Compound & Symmetry & Functional & Electron effective mass [electron masses] \\
\hline
orthorhombic CaAc$_2$O$_4$ & No. 63 & ML-r2SCAN meta-GGA & 0.62 \\
tetragonal K$_5$Sm$_4$Si$_4$O$_{16}$F & No. 82 & ML-r2SCAN meta-GGA & 0.66 \\
triclinic Zn$_2$Fe(AsO$_4$)$_2$ & No. 2 & ML-r2SCAN+U & 0.37 \\
monoclinic C$_3$HNa$_2$N$_3$O$_3$ & No. 15 & ML-r2SCAN+rVV10 & 5.6 \\
orthorhombic C$_{14}$H$_8$N$_6$O$_4$Pb & No. 18 & ML-r2SCAN+rVV10 & 5.8 \\
HgAl2F6 & Fd-3m & ML-r2SCAN+rVV10 & 1.07 \\
monoclinic Zr$_2$NiPtSn$_2$ & No. 6 & ML-r2SCAN meta-GGA & 0.81 \\
monoclinic Cs$_2$BaPuSe$_4$ & No. 10 & ML-r2SCAN+rVV10 & 9.0 \\
cubic ordered Mg$_{0.125}$Cd$_{0.875}$Se & No. 216 & ML-r2SCAN meta-GGA & 0.119 \\
ErW(CN)8·4H2O & P4/nmm & ML-r2SCAN+rVV10 & 13.8 \\
Cs4CdGa12Sb6P4 & Cm & ML-HSE06 with spin-orbit coupling where it matters, over all directions & 0.179 \\
Mg2FeCl6 & Fm-3m & ML-r2SCAN meta-GGA & 11.9 \\
Ca3MgZnCu2Ni2F18 & C2 & ML-r2SCAN+U & 34 \\
trigonal GdLaCI$_2$ & No. 156 & ML-r2SCAN+rVV10 & 0.52 \\
C15H13ClTi2O3 & P-1 & ML-r2SCAN+rVV10 & 15.2 \\
tetragonal NaSrInF$_6$ & No. 102 & ML-r2SCAN meta-GGA & 0.65 \\
Y3Sc3Te6W4Se11 & R3 & ML-r2SCAN+rVV10 & 1.42 \\
monoclinic Pd$_2$Se$_2$I$_2$BrCl & No. 5 & ML-r2SCAN+rVV10 & 0.58 \\
monoclinic TlMnZrS$_3$ & No. 11 & ML-r2SCAN meta-GGA & 1.28 \\
CsTlBeBr4 & P21/m & ML-r2SCAN+rVV10 & 0.83 \\
triclinic C$_{16}$H$_{20}$Np$_2$OS & No. 2 & ML-r2SCAN+rVV10 & 23.7 \\
Mg2Ti3NiSe6O3 & R-3 & ML-r2SCAN+U+rVV10 & 2.19 \\
trigonal Nd$_3$PtGa$_5$O$_{14}$ & No. 150 & ML-r2SCAN meta-GGA & 4.6 \\
BaTcO4F & C2/m & ML-r2SCAN meta-GGA & 5.2 \\
monoclinic Sr$_2$Lu$_8$PtS$_6$O$_{12}$ & No. 11 & ML-r2SCAN meta-GGA & 1.21 \\
CeV4O12 & P4/nbm & ML-r2SCAN+rVV10 & 32 \\
C12H10F2N4Pb & R3m & ML-r2SCAN+rVV10 & 3.6 \\
orthorhombic Dy(SeO$_3$)Cl & No. 62 & ML-r2SCAN meta-GGA & 3.7 \\
orthorhombic LaWO$_4$ & No. 65 & ML-r2SCAN+U & 1.47 \\
triclinic Ba$_6$Ca$_3$Te$_2$Mo$_4$Br$_6$O$_{18}$ & No. 2 & ML-r2SCAN+rVV10 & 4.4 \\
orthorhombic C$_4$H$_7$NO$_2$S & No. 19 & ML-r2SCAN+rVV10 & 4.8 \\
tetragonal LiPuF$_4$ & No. 88 & ML-r2SCAN+U & 33 \\